Within ML-r2SCAN meta-GGA, Ca<sub>5</sub>Pb<sub>2</sub>O<sub>8</sub> (#71) is found to have a mean atomic volume of 14.9 A^3/atom.